In place of calculations or measurements, all entries below give a machine-learned model's estimate of what the named method would yield. Some random noise has been added.

The ML-estimated DFT (r2SCAN) value of the dopant segregation energy (positive if the dopant prefers the semiconductor interior to every interface site) for an interstitial F atom at the interface between CaAl2 and Si(111) (remark: an idealized interface) is about -3.23 eV.
Result for the Cd (hcp)/Si(110) heterointerface hosting interstitial Na (remark: an idealized interface), ML-estimated DFT (r2SCAN) level, solute segregation energy (energy with the dopant at its preferred interface site less that with it in the semiconductor): -2.1 eV.
Note that the ML-estimated DFT (r2SCAN) energy of segregation (dopant at the optimal interface site minus dopant in the semiconductor) for an interstitial Al atom where V3Pt meets Si(111) (remark: an idealized interface) is -1.69 eV.
The entry for the CoSi (FeSi type)/Ge(100) heterointerface hosting interstitial Ru (remark: an idealized interface) records the ML-estimated DFT (r2SCAN) interface segregation energy (lowest-energy interface site minus semiconductor bulk site) as about -2.66 eV.
Estimated segregation energy (negative when the best interface site is more stable than a site inside the semiconductor) for interstitial Cl located at the Si(111)/Zn boundary (remark: an idealized interface) (ML-estimated DFT (r2SCAN)): -3.5 eV.
Note on As occupying one Ge site at the interface of ZrC on Ge(110) (remark: an idealized interface): segregation energy per atom (most stable interface position minus a position inside the semiconductor) with ML-estimated DFT (r2SCAN) is -1.5 eV.
System: ZrGe (FeB type) on SiGe(110) with interstitial Cl at the interface (remark: an idealized interface); functional: ML-estimated DFT (r2SCAN); dopant segregation energy: about -2.2 eV.
For the vanadium interstitial in the interfacial region of Ta2AlC/Si(111) (remark: an idealized interface), the ML-estimated DFT (r2SCAN) bulk-to-interface segregation energy is -1.9 eV.
Evaluating the interface segregation energy (referenced to the dopant inside the semiconductor, negative if the best interface site attracts it) for one O atom in an interstitial position where W5Si3 meets Si(111) (remark: an idealized interface) with ML-estimated DFT (r2SCAN) gives -0.5 eV.
Entry for a-SiO2 on SiGe3(001) with the Pd_i defect at the interface (remark: an idealized interface; a learned potential made the glass): ML-estimated DFT (r2SCAN) interface segregation energy (referenced to the dopant inside the semiconductor, negative if the best interface site attracts it) = -1.5 eV.
In the ML-estimated DFT (r2SCAN) description of substitutional Te in the interfacial region of TiSb/Si(100) (remark: an idealized interface), the best-site segregation energy (interface minus semiconductor interior) is -2.09 eV.
With ML-estimated DFT (r2SCAN), the segregation energy (dopant energy at the best interface site minus that inside the semiconductor) for Ir2Si (Co2Si type) on Si(110) with one Bi atom in place of a host Si atom at the interface (remark: an idealized interface) is about -1.3 eV.
With the ML-estimated DFT (r2SCAN) functional, the interfacial dopant segregation energy for one Co atom in an interstitial position at the interface of NbC (rock salt) on Si(100) (remark: an idealized interface) works out to about -3.0 eV.
ML-estimated DFT (r2SCAN) | an interface between Tl (hcp) and Si(100) containing interstitial Au (remark: an idealized interface) | segregation energy (final minus initial energy as the dopant leaves the semiconductor interior for the best interface site) | -2.89 eV
The predicted best-site segregation energy (interface minus semiconductor interior) for a single Ru interstitial at the interface between FeGe and Ge(100) (remark: an idealized interface), using ML-estimated DFT (r2SCAN), is -3.3 eV.
In ML-estimated DFT (r2SCAN), the dopant segregation energy (best interface site relative to the semiconductor interior, negative if the interface is preferred) associated with Ni at an interstitial site at the buried interface of Yb (fcc)-covered Si(110) (remark: an idealized interface) is about -2.2 eV.
Evaluating the best-site segregation energy (interface minus semiconductor interior) for Ti at an interstitial site at the interface between PdSn3 and Si(100) (remark: an idealized interface) with ML-estimated DFT (r2SCAN) gives -1.75 eV.
Entry for a single Cl interstitial at the interface of Nb on Ge(111) (remark: an idealized interface): ML-estimated DFT (r2SCAN) segregation energy (final minus initial energy as the dopant leaves the semiconductor interior for the best interface site) = -3.14 eV.
